Estimated by a model fitted to DFT

Task: estimate the ML-HSE06 result for the Sc_Zr-N_i complex in ZrSiO4 (I41/amd).
Answer: binding energy (positive if they attract) (Sc_Zr(-1) + N_i(+2) → Sc_Zr–N_i(+1)) 1.29 eV

Task: estimate the ML-predicted HSE06 result for a complex of Se at a S site and a Li atom at an interstitial site in 2H-MoS2.
Answer: charge-neutral pair binding energy -0.08 eV

Task: estimate the ML-predicted HSE06 result for As on the N site paired with C substituting for N in wurtzite AlN (remark: shallow levels aren't counted).
Answer: +4/+3 transition level relative to the CBM (downward) 5.51 eV

Q: What does ML-estimated HSE06 give for substitutional Sr on the W site in the first coordination shell of the Lu-on-W substitution in bulk 2H-WS2 (remark: shallow levels aren't counted)?
A: The (-2/-3) level measured from the valence band maximum is 1.34 eV.

Task: estimate the ML-estimated HSE06 result for Al substituting for Zn as a nearest neighbour of Si substituting for O in wurtzite ZnO.
Answer: binding energy associated with Al_Zn(+1) + Si_O(+4) → Al_Zn–Si_O(+5) -1.6 eV

Task: estimate the ML-predicted HSE06 result for Y on the Si sublattice as a nearest neighbour of the Na_i defect in quartz (SiO2) (P3221) (remark: shallow levels aren't counted).
Answer: transition level above valence band (+1/0) 1.23 eV

Task: estimate the surrogate HSE06 result for the 1NN complex of Hf at a site normally held by Al with Hf at a site normally held by Al in zinc-blende AlAs.
Answer: energy gain upon Hf_Al(0) + Hf_Al(+1) → Hf_Al–Hf_Al(+1) 0.22 eV

Task: estimate the ML-estimated HSE06 result for Ca at a site normally held by In as a nearest neighbour of Ti occupying one In site in bixbyite In2O3.
Answer: charge-neutral pair binding energy 2.56 eV

Task: estimate the ML-predicted r2SCAN result for S(O) diffusing via V(O) with charge 0 in BeO (P63mc) (wurtzite).
Answer: migration energy 5.13 eV

Q: What does ML-estimated HSE06 give for the Cd_Si-Fe_Si complex in orthorhombic Si2N2O?
A: The complex binding energy, Cd_Si(-2) + Fe_Si(-2) → Cd_Si–Fe_Si(-4) is -2.01 eV.

Task: estimate the estimated r2SCAN result for Cl_i in the +3 charge state in bixbyite Y2O3.
Answer: kinetic barrier to long-range diffusion 1.91 eV

Q: What does surrogate HSE06 give for a single Y atom replacing In immediately neighbouring the Se-on-P substitution in zinc-blende InP?
A: The binding energy (positive if they attract) (Se_P(+1) + Y_In(0) → Se_P–Y_In(+1)) is 0.08 eV.

Q: What does ML-HSE06 give for In on La's site next to Zr on La's site in rhombohedral LaAlO3?
A: The binding energy for In_La(0) + Zr_La(0) + e⁻ → In_La–Zr_La(-1) is 0.15 eV.

Q: What does surrogate HSE06 give for N_i in the +3 charge state in zinc-blende BAs?
A: The diffusion barrier is 1.58 eV.

Task: estimate the surrogate HSE06 result for O in place of one N atom next to Y on the Ga site in wurtzite GaN.
Answer: charge-neutral pair binding energy 0.45 eV

Task: estimate the estimated r2SCAN result for Hf_Ge with a neighbouring V_Ge with charge 0 in Ge (diamond-cubic).
Answer: kinetic barrier to long-range diffusion 1.72 eV

Task: estimate the ML-predicted HSE06 result for a nearest-neighbor pair of substitutional tantalum on the hafnium sublattice and calcium in place of one zirconium atom in HfZrO4 (Pc) (an ordered alloy) (remark: shallow levels aren't counted).
Answer: ε(-2/-3) − E_V 5.35 eV

Q: What does ML-r2SCAN give for the 0 state of the interstitial Pt atom in tetragonal ZrO2?
A: The migration barrier is 1.51 eV.

Task: estimate the estimated r2SCAN result for mobile interstitial Ge in the +2 charge state in HfSiO4 (zircon-type).
Answer: kinetic barrier to long-range diffusion 0.64 eV

Q: What does surrogate r2SCAN give for C(Ga) diffusing via V(Ga) in the -2 charge state in Ga2O3 (C2/m) (β-phase)?
A: The migration barrier is 2.95 eV.

Task: estimate the ML-estimated r2SCAN result for the +1 state of Ni_i in Si (diamond-cubic).
Answer: long-range migration barrier 0.18 eV

Q: What does ML-HSE06 give for a V_O vacancy paired with a N atom at an interstitial site in tetragonal SrTiO3 (remark: shallow levels aren't counted)?
A: The transition level above valence band (+5/+4) is 0.84 eV.

Q: What does ML-estimated HSE06 give for a Sc atom occupying a Ga site next to Sr replacing an In atom in InGaZnO4 (P2/m) (an ordered alloy)?
A: The binding energy at E_F = mid-gap is -0.01 eV.

Task: estimate the ML-HSE06 result for B at a Ge site paired with substitutional O on the Ge sublattice in zinc-blende SiGe (an ordered alloy) (remark: shallow levels aren't counted).
Answer: charge transition level (+1/0) below the conduction band minimum 0.58 eV